{"formula": "MgHP₃O₉", "sg": "C2/c", "xc": "ML-r2SCAN", "shear modulus G [GPa]": 39.9}
{"formula": "V₃SiNi₁₀AsP₈", "sg": "P4mm", "xc": "ML-r2SCAN", "shear modulus G [GPa]": 80}
{"formula": "Pd₂AgAu", "sg": "R3m", "xc": "ML-r2SCAN", "shear modulus G [GPa]": 43.3}
{"formula": "La₃Y₄Sn₄", "sg": "Immm", "xc": "ML-r²SCAN+rVV10", "shear modulus G [GPa]": 33.1}
{"formula": "Tm₂MgSi₂", "sg": "P4/mbm", "xc": "ML-r2SCAN", "shear modulus G [GPa]": 71}
{"formula": "TlAgZnCdSe₄", "sg": "Pc", "xc": "ML-r2SCAN", "shear modulus G [GPa]": 16.0}
{"formula": "NbMoPt4", "sg": "Pmmm", "xc": "ML-r2SCAN", "shear modulus G [GPa]": 133}
{"formula": "Hg₂Sc₃CrS₈", "sg": "R3̄m", "xc": "ML-r2SCAN", "shear modulus G [GPa]": 26.0}
{"formula": "Mg₃Bi₄O₁₂", "sg": "P4/mmm", "xc": "ML-PBEsol", "shear modulus G [GPa]": 55}
{"formula": "Mn₃Fe₅Si₁₁P₅", "sg": "P3", "xc": "ML-r2SCAN", "shear modulus G [GPa]": 144}
{"formula": "SrAl2F8", "sg": "I-42m", "xc": "ML-r2SCAN", "shear modulus G [GPa]": 28.9}
{"formula": "PuH₂CP₂O₆", "sg": "C2/m", "xc": "ML-r²SCAN+U", "shear modulus G [GPa]": 32.0}
{"formula": "Mg₄CoPd₄Pb₄", "sg": "P4mm", "xc": "ML-r2SCAN", "shear modulus G [GPa]": 25.0}
{"formula": "Mo₅AuGa₃", "sg": "P6₃/mcm", "xc": "ML-r2SCAN", "shear modulus G [GPa]": 90}
{"formula": "K₂BaSb₂Pd", "sg": "P4̄m2", "xc": "ML-r2SCAN", "shear modulus G [GPa]": 11.4}
{"formula": "Ga₂Te₂S", "sg": "Imm2", "xc": "ML-r²SCAN+rVV10", "shear modulus G [GPa]": 20.3}
{"formula": "Mg₄CoRu", "sg": "P4/mmm", "xc": "ML-r2SCAN", "shear modulus G [GPa]": 45.7}
{"formula": "CsPdAs", "sg": "P2₁/c", "xc": "ML-r2SCAN", "shear modulus G [GPa]": 10.3}
{"formula": "Sc₁₂Ag₁₀Sn₂As₆P₃Se₁₃", "sg": "Amm2", "xc": "ML-r2SCAN", "shear modulus G [GPa]": 34.0}
{"formula": "Nb₂NiSi₂", "sg": "C2/m", "xc": "ML-r2SCAN", "shear modulus G [GPa]": 118}
{"formula": "HfTiSi", "sg": "Fmmm", "xc": "ML-r2SCAN", "shear modulus G [GPa]": 109}
{"formula": "Hf5BN4", "sg": "I4/m", "xc": "ML-r2SCAN", "shear modulus G [GPa]": 179}
{"formula": "Mg₈PSb₃N₁₂", "sg": "Pm", "xc": "ML-r2SCAN", "shear modulus G [GPa]": 72}
{"formula": "TiNb₄Al", "sg": "P4/mmm", "xc": "ML-LDA", "shear modulus G [GPa]": 48.5}